formula & symmetry & system & method & remark & transition level above valence band (+1/0) [eV] \\
\hline
HfMo2O8 & C2/c & niobium substitutional on hafnium & ML-HSE06 & further charges may be stable & 3.38 \\
SrUO4 & Pbcm & Ca on Sr's site & ML-r2SCAN with HSE06 band edges & further charges may be stable & 0.66 \\
ScVO4 & I41/a & hydrogen at an interstitial site & ML-HSE06 & further charges may be stable & 2.41 \\
K2CO3 & C2/c & calcium substitutional on potassium & ML-r2SCAN with HSE06 band edges & further charges may be stable & 5.25 \\
Ag2ZnZrSe4 & Pmmm & selenium vacancy & ML-DD-RSH-CAM & further charges may be stable & 0.73 \\
ordered MgBr0.5Cl1.5 & R-3m & oxygen substitutional on chlorine & ML-HSE06 & further charges may be stable & 1.33 \\
CaYO(BO3) & Ccc2 & interstitial O & ML-HSE06 & further charges may be stable & 0.87 \\
Zn2SbN3 & Cmc21 & tellurium substitutional on antimony & ML-HSE06 & further charges may be stable & 1.64 \\
LiSbF6 & R-3 & tellurium substitutional on antimony & ML-r2SCAN with HSE06 band edges & further charges may be stable & 4.88 \\
Ag2CdSnSe2S2 & Fmm2 & phosphorus substitutional on selenium & ML-HSE06 & further charges may be stable & 0.08 \\
Y4Be3O9 & R3 & neodymium substitutional on yttrium & ML-HSE06 & further charges may be stable; 4f levels left out & 0.69 \\
Ga4SiO8 & C2/m & Fe on Si's site & ML-DD-RSH-CAM & further charges may be stable & 1.18 \\
MoO3 & Pna21 & hydrogen at an interstitial site & ML-r2SCAN with HSE06 band edges & further charges may be stable & 2.94 \\
CuAsSnSe4 & I-4 & As vacancy & ML-HSE06 & further charges may be stable & 0.35 \\
Cu2HgSiH2S2 & Fmm2 & phosphorus substitutional on silicon & ML-HSE06 & further charges may be stable & 1.37 \\
Na3Si10Mo2P17 & Pc & silicon vacancy & ML-DD-RSH-CAM & further charges may be stable & 0.44 \\
Sr3AlP3 & Cmce & lanthanum substitutional on strontium & ML-HSE06 & further charges may be stable & 1.79 \\
TiO2 & P-3m1 & titanium self-interstitial & ML-HSE06 & further charges may be stable & 3.85 \\
AgCu2PSe4 & I-42m & strontium substitutional on copper & ML-HSE06 & further charges may be stable & 1.23 \\
BeAl2GeN4 & I-42m & nitrogen vacancy & ML-r2SCAN with HSE06 band edges & further charges may be stable & 3.79 \\
MgZn7GeSb10As2 & P21 & niobium substitutional on antimony & ML-r2SCAN with HSE06 band edges & further charges may be stable & 0.16 \\
Sr2ZnBiP & P21/m & antisite bismuth on the strontium sublattice & ML-r2SCAN with HSE06 band edges & further charges may be stable & 0.38 \\
AgGaO2 & R-3m & silver self-interstitial & ML-r2SCAN with HSE06 band edges & further charges may be stable & 1.99 \\
CdGeAsP & Cc & antimony substitutional on germanium & ML-DD-RSH-CAM & further charges may be stable & 1.12 \\
CaCd4S5 & R3m & indium substitutional on cadmium & ML-HSE06 & further charges may be stable & 2.38 \\
K3BeCd3SnP5O20 & R32 & oxygen vacancy & ML-r2SCAN with HSE06 band edges & further charges may be stable & 2.42 \\
MgCdSi2P4 & I-4 & S on P's site & ML-r2SCAN with HSE06 band edges & further charges may be stable & 1.95 \\
MgB2C2 & Cmce & phosphorus substitutional on carbon & ML-r2SCAN with HSE06 band edges & further charges may be stable & 1.72 \\
RaCa2Gd4W7O30 & P31c & europium substitutional on calcium & ML-HSE06 & further charges may be stable & 2.91 \\
Sr6SeS5 & C2/m & phosphorus substitutional on selenium & ML-HSE06 & further charges may be stable & 0.57 \\
As2Te2Se & R-3m & arsenic self-interstitial & ML-HSE06 & further charges may be stable & 0.74 \\
GeS2 & I41/acd & mercury substitutional on sulfur & ML-r2SCAN+rVV10 with HSE06 band edges & further charges may be stable & 1.52 \\